At the ML-r2SCAN level, AgYS2 in P-3m1 shows an elastic stiffness C13 of 50 GPa.
According to ML-r2SCAN, orthorhombic Sc2InTe4 in Cmcm has an elastic stiffness C13 of 30 GPa.
According to ML-r²SCAN+rVV10, Sn2CaRh in Cmcm has an elastic stiffness C13 of 59 GPa.
According to ML-r2SCAN, orthorhombic TaAlSi in Pnma has an elastic stiffness C13 of 92 GPa.
According to ML-r2SCAN, trigonal LaBiIrO6 in P-31c has an elastic stiffness C13 of 81 GPa.
According to ML-r2SCAN, tetragonal Rh4ZrF10 in I4/m has an elastic stiffness C13 of 76 GPa.
According to ML-r2SCAN, tetragonal Lu4NiN3 in P4mm has an elastic stiffness C13 of 80 GPa.
According to ML-r²SCAN+rVV10, hexagonal W2SO3 in P-6m2 has an elastic stiffness C13 of 25 GPa.
According to ML-r2SCAN, tetragonal Gd5Zn4P4O4Cl2 in I4/mmm has an elastic stiffness C13 of 40 GPa.
At the ML-r2SCAN level, rhombohedral Ce6Al5C in R-3c shows an elastic stiffness C13 of 30 GPa.
According to ML-r2SCAN, YNi3AuS in P6/mmm has an elastic stiffness C13 of 99 GPa.
According to ML-r2SCAN, trigonal IrAu2Hg6 in P-3m1 has an elastic stiffness C13 of 68 GPa.